Rough figures, taken from calculations and perturbed at random

Formula	Space group	System	Method	Remark	Result
zinc-blende Si0.5Ge0.5	-	As_Si-As_Si pair, ordered mixed crystal	approximate HSE06 hybrid DFT	As_Si–As_Si can rearrange into a lower defect	complex binding energy (As_Si[+1] + As_Si[+1] + e⁻ -> (As_Si–As_Si)[+1], positive means attraction) -0.74 eV
monoclinic O2Zr	-	Ge_Zr-Ca_Zr pair	approximate HSE06 hybrid DFT	-	complex binding energy (Ca_Zr[−2] + Ge_Zr[−2] -> (Ca_Zr–Ge_Zr)[−4], positive means attraction) -0.36 eV
sapphire (Al2O3)	-	Ge_Al-C_O pair	approximate HSE06 hybrid DFT	C_O–Ge_Al(-3) has rearranged away from the named sites	complex binding energy (C_O[−2] + Ge_Al[−1] -> (C_O–Ge_Al)[−3], positive means attraction) 0.2 eV
α-quartz O2Si	-	Mg_Si-Ge_Si pair	approximate HSE06 hybrid DFT	-	complex binding energy (Ge_Si[0] + Mg_Si[−2] -> (Ge_Si–Mg_Si)[−2], positive means attraction) -0.12 eV
sinoite (N2OSi2)	-	V_Si-V_N pair	approximate HSE06 hybrid DFT	v_N–v_Si(-2) can rearrange into a lower defect; v_N–v_Si can rearrange into a lower defect; v_N(0) can rearrange into a lower defect; v_N can rearrange into a lower defect; the host may rearrange around v_Si(-2); v_Si can rearrange into a lower defect	complex binding energy (V_N[0] + V_Si[−2] -> (V_N–V_Si)[−2], positive means attraction) 5.17 eV
zircon-type HfO4Si	-	La_Hf-B_Si pair	approximate HSE06 hybrid DFT	-	complex binding energy (B_Si[+1] + La_Hf[−1] -> (B_Si–La_Hf)[0], positive means attraction) 1.37 eV
cubic C	Fd-3m	V_C-Be_C pair	approximate HSE06 hybrid DFT	-	complex binding energy (Be_C[−2] + V_C[0] -> (Be_C–V_C)[−2], positive means attraction) 3.94 eV
wurtzite GaN	P63mc	In on Ga's site next to interstitial Ga	approximate HSE06 hybrid DFT	the host may rearrange around In_Ga–Ga_i(-1)	complex binding energy (In_Ga[0] + Ga_i[+1] + 2 e⁻ -> (In_Ga–Ga_i)[−1], positive means attraction) 0.32 eV
h-BN	P63/mmc	Mg on B's site next to O on N's site	approximate HSE06 hybrid DFT	-	complex binding energy (neutral pair from neutral constituents, positive means attraction) 6.16 eV
monoclinic HfO2	P2_1/c	V_Hf-Sn_Hf pair	approximate HSE06 hybrid DFT	the host may rearrange around Sn_Hf–v_Hf(-1); Sn_Hf–v_Hf can rearrange into a lower defect; the host may rearrange around v_Hf(-1)	complex binding energy (Sn_Hf[0] + V_Hf[−1] -> (Sn_Hf–V_Hf)[−1], positive means attraction) -0.01 eV
monoclinic ordered Hf0.5Zr0.5O2	Pc	V_Zr-W_Hf pair, ordered mixed crystal	approximate HSE06 hybrid DFT	the host may rearrange around W_Hf–v_Zr(+1); v_Zr(0) can rearrange into a lower defect; the host may rearrange around v_Zr(0); v_Zr can rearrange into a lower defect; a level of W_Hf–v_Zr may be missing	complex binding energy (Fermi level at the host's own trapped hole's level, positive means attraction) 0.1 eV
Si-I	-	Pt_Si-Bi_Si pair	approximate HSE06 hybrid DFT	-	complex binding energy (Bi_Si[+1] + Pt_Si[−1] -> (Bi_Si–Pt_Si)[0], positive means attraction) 0.65 eV
monoclinic Ga2O3	-	In_Ga-C_O pair	approximate HSE06 hybrid DFT	-	complex binding energy (C_O[+3] + In_Ga[0] -> (C_O–In_Ga)[+3], positive means attraction) 0.26 eV
2H-MoS2	P6_3/mmc	Se_S-Nb_Mo pair	approximate HSE06 hybrid DFT	-	complex binding energy (neutral pair from neutral constituents, positive means attraction) 0.18 eV